Surrogate-model predictions

According to ML-r2SCAN, In migration by the interstitial mechanism in Y3Al5O12 (Ia-3d) (garnet, charge +3) has a migration barrier of 1.05 eV.
According to ML-estimated r2SCAN, vacancy-assisted diffusion of substitutional Y on Ti sites in TiO2 (titanium oxide) (I41/amd, No. 141) (anatase, q = -5) has a migration barrier of 2.25 eV.